ML-r2SCAN gives the YGa₂/CdSe(0001) contact an interface energy of -0.70 J/m². ML-r²SCAN+U predicts that NiZnCaF₆ (P4₂nm) has a hole mass of 14.4 m_e. ML-r2SCAN gives In₂AsTe₄ (R-3m) an estimated band gap of 0.00 eV. ML-r²SCAN+rVV10 predicts that a (110) slab of BaS (Fm-3m) has a surface energy of 0.71 J/m2. ML-r2SCAN gives Al₆Nb₃Th₂Li₇N₁₆ (P2₁) an electronic permittivity by r2SCAN of 5.40. ML-r2SCAN predicts that crystalline Cu₃Ni on amorphous HfO₂ (remark: a learned potential made the glass) has a unrelaxed work of separation of 1.09 J/m². ML-r2SCAN predicts that Ir₄Os₃Rh₃Re₂ (R3) has a shear modulus of 228 GPa. ML-r²SCAN+U predicts that NiPO4 (Pna21) has a bulk modulus of 27.5 GPa. ML-r²SCAN+rVV10 gives a-AlSiOxNy (Al:Si = 51:49, O:N = 93:7) (remark: a learned potential made the glass) a density of 2.70 g/cm³. ML-r²SCAN+rVV10 with HSE06 band edges predicts that the Co(0001)–GeSe monolayer interface (remark: this method failed a lab check) has an electron barrier of 0.98 eV. ML-r2SCAN predicts that WRuV₂Pa₂Ba₂O₁₂ (Amm2) has an electron effective mass of 7.2 m_e. ML-r²SCAN+rVV10 with HSE06 band edges gives Hg on the Mg site (Hg_{Mg}) in MgHgTe₂ (Pmn2₁) (in the growth that favours it most) (remark: further charges may be stable) a formation energy with Fermi level in mid gap of -0.01 eV. ML-r²SCAN+rVV10 on a learned potential's paths gives Sn vacancy migration in SnMgAg₂S₄ (P-4) (ion charge: 2, path: the easiest) a migration barrier of 1.01 eV. ML-r2SCAN predicts that Ti4Ni3Cu (P4/mmm) has a plasma frequency of 4.04 eV. ML-r²SCAN+rVV10 gives bilayer Nb₃TeI₇ (remark: this method failed a lab check) a work of separation of 0.259 J/m². ML-r2SCAN gives Sn₄FeV₃Ti₄Mg (Fm-3m) a formation energy of -0.25 eV/atom. ML-r2SCAN predicts that SrTl₂Cl₈ (C2/m) has a hole mass of 3.12 m_e. ML-r2SCAN gives Ca7Zr6Ni9Pt3Au3 (Amm2) a plasma frequency of 2.63 eV. ML-r2SCAN gives a (100) slab of LiSc₂O₅B (Pbam) an ionization potential of 6.29 eV. ML-r²SCAN+rVV10 predicts that cubic CaSe(100) on rhombohedral RbHoSe₂(10-14) (remark: this method failed a lab check) has a work of separation of 0.76 J/m². ML-r2SCAN gives Ba5Sr10Sn6N18 (Pca21) a hole mass of 4.7 m_e. ML-r2SCAN predicts that a (10-12) slab of NbAl₂O₅ (P6₃/mmc) has a work function of 4.43 eV. ML-HSE06 gives Sr vacancy in SrSn(PO4)2 (P-3) (remark: further charges may be stable) a transition level above valence band (0/-1) of 0.75 eV. ML-r²SCAN+rVV10 with HSE06 band edges gives monoclinic ZrSe₃(001)/rhombohedral Bi₂Te₃(0001) a valence offset (film less substrate) of -0.37 eV. ML-r²SCAN+U predicts that NaNi₂Al₂Ge₂TaO₁₂ (P-1) has a bulk modulus of 90 GPa. ML-r2SCAN gives a (201) slab of Ta₃B₂ (P4/mbm) a work function of 4.52 eV. ML-r2SCAN gives a (150) slab of Sr₂Ge₂Si (Cmcm) a surface energy of 0.58 J/m2. ML-HSE06 predicts that Rh₃Al₂Fr₁₀Cl₂₅ (P-1) has an estimated band gap of 3.23 eV. ML-HSE06 gives SrNaBiS3 (P21/m) an estimated band gap of 2.52 eV. ML-r²SCAN+rVV10 predicts that the Y(0001)–α-In₂Se₃ monolayer (tetrahedral In down) interface has a unrelaxed work of separation of 5.78 J/m². ML-r²SCAN+rVV10 gives GaCsCl₄ (R3c) a formation energy of -1.82 eV/atom. ML-r2SCAN predicts that a (100) slab of Ag₂PS₃ (P2₁/c) has an ionization potential of 5.82 eV.